{"formula": "Hf", "sg": "P63/mmc", "case": "Ti at infinite dilution", "xc": "ML-DFT-r2SCAN", "dissolution energy from the elemental solute [eV]": 0.21}
{"formula": "Li3Mg2OsO6", "sg": "C2/m", "xc": "ML-DFT-r2SCAN", "me* [mₑ]": 5.4}
{"formula": "Os(0001) in contact with Sr-terminated cubic perovskite-structured SrVO3(001)", "xc": "ML-r2SCAN+rVV10", "remark": "this method failed a lab check", "ideal work of separation [J/m²]": 1.20}
{"formula": "Y2Cr3O12", "sg": "Ia-3d", "xc": "ML-DFT-r2SCAN", "formation energy [eV atom⁻¹]": -2.48}
{"formula": "ZrCoGe5", "sg": "P4/mmm", "xc": "ML-DFT-r2SCAN", "K0 [GPa]": 114}
{"formula": "(111) NiBeS2 surface", "sg": "Pmma", "xc": "ML-DFT-r2SCAN", "E_surf [J/m²]": 0.60}
{"formula": "LaAg3Ga", "sg": "Cm", "xc": "ML-DFT-r2SCAN", "formation energy [eV atom⁻¹]": -0.29}
{"formula": "Cu3Ta5O16", "sg": "P-421m", "case": "V_O^0, at the O-rich extreme", "xc": "ML-DFT-r2SCAN", "defect formation energy [eV]": 1.43}
{"formula": "non-crystalline (Na2O)0.59(Ta2O5)0.36(K2O)0.05", "xc": "ML-r2SCAN+rVV10", "remark": "a learned potential made the glass", "E [GPa]": 50.7}
{"formula": "Tl2Pb2Ge2O7", "sg": "P-3m1", "xc": "ML-DFT-PBEsol", "estimated bandgap [eV]": 2.51}
{"formula": "Cr3SiB4", "sg": "Pmmm", "xc": "ML-DFT-r2SCAN", "remark": "without LO-TO splitting", "highest phonon wavenumber at q = 0 (without LO–TO splitting) [cm^-1]": 915}
{"formula": "Fe11O16", "sg": "Imma", "case": "V_Fe^0, at the Fe-rich extreme", "xc": "ML-DFT-r2SCAN", "defect formation energy [eV]": 3.37}
{"formula": "SrMgRhCo", "sg": "F-43m", "xc": "ML-DFT-r2SCAN", "formation energy [eV atom⁻¹]": 0.03}
{"formula": "non-crystalline Ge53Sb16Se31 (at.%)", "xc": "ML-r2SCAN+rVV10", "remark": "a learned potential made the glass", "E [GPa]": 42.1}
{"formula": "Hf2TiMn3O9", "sg": "P21/c", "xc": "ML-DFT-r2SCAN", "shear modulus G [GPa]": 76}
{"formula": "Y3Sc3Ti2Ag6S16", "sg": "P21/c", "xc": "ML-DFT-r2SCAN", "effective hole mass [mₑ]": 0.81}